Estimates, from a fitted model

Columns: ML-estimated elastic constant C11 [gigapascals]; ML-estimated bulk modulus K [GPa]; ML-estimated heat conductivity [W m⁻¹ K⁻¹]; ML-estimated rigidity [GPa]; ML-estimated atomic volume [Å³/atom]
SbPtRh (F-43m, No. 216) 238 179 14.8 51 16.87
LaCu 65 47.5 20.1 14.5 24.4
Mg0.3Zn2.7P2 123 73 2.60 36.1 18.22
Fe0.96Mg0.04CO3 227 119 4.16 46.0 9.79
NaFeBr3 32.2 17.6 0.94 7.9 26.5
Ag0.89Au0.11 137 111 299 33.2 17.00
Pt0.59Rh0.41 (Fm-3m, No. 225) 388 273 84 106 14.51
Hf0.2Ti0.8N0.93 (Fm-3m, No. 225) 595 287 44.1 185 10.14
K0.85Li0.15ZnF3 130 74 3.86 37.3 12.98
Fe0.9Ni0.1 (Fm-3m, No. 225) 191 146 54 68 11.93
LiCdF3 129 69 2.58 29.7 11.72
ZrTiV 132 103 13.5 27.7 18.31
ZrN0.658C0.282 (Fm-3m) 513 238 59 170 12.44
Tm3Fe5O12 267 164 5.4 74 11.62
Ti3Sb7 168 89 2.48 52 22.1
B2YbCo2C (I4/mmm, No. 139) 320 190 17.5 82 10.50
Li3S0.03N0.97 112 47.1 6.2 33.5 11.28
GdV6Au6 231 166 9.2 60 16.36
Fe0.53Ni0.47 236 168 135 73 11.46
EuTi0.96Nb0.04O3 (Pm-3m, No. 221) 325 187 4.26 101 11.98
Pt0.97Au0.03 346 287 58 64 15.13
tellurium(VI) fluoride 15.1 8.8 1.91 7.7 15.23
NaHf2(PO4)3 (R-3c, No. 167) 185 92 3.63 48.2 13.93
Si4P15 151 49.8 9.8 35.4 17.92
EuSn0.98Sb0.02O3 271 167 4.25 80 13.36
NdCd6 95 58 26.9 27.6 22.9
Fe2.925Ca0.081Mg0.0683Mn0.0007Al1.9Si3O12 (Ia-3d) 303 178 4.41 93 9.58
HoPSe4 72 35.3 1.80 16.5 26.2
KCl0.8Br0.2 39.1 17.6 3.64 9.0 32.1
O4PRh (P3121, No. 152) 161 62 8.6 48.5 11.62
Zn2Si 135 77 8.5 51 17.36
ZnIF 49.3 22.6 1.63 11.4 24.1